Machine-learning estimates, not calculations

We ran surrogate r²SCAN+rVV10 on Pm-3m ZrRh<sub>3</sub> (111) on I-42m copper cadmium tin sulfide (103) (remark: this method failed a lab check: work of separation) and found that its interfacial work of separation is 2.63 J/m². We ran surrogate r²SCAN+rVV10 on Fm-3m titanium carbide (100) on I4<sub>1</sub>/amd hafnium silicate (110) (remark: this method failed a lab check: work of separation) and found that its interfacial work of separation is 0.89 J/m².